Properties predicted by machine learning for real and hypothetical materials.

At the ML-r²SCAN shifted to the HSE06 gap level, trigonal scandium tellurate in #150 shows a n_∞ of 1.93. At the ML-r²SCAN+rVV10 shifted to the HSE06 gap level, monoclinic Br4 Ge2 I1 Li1 in #12 shows a n_∞ of 2.46.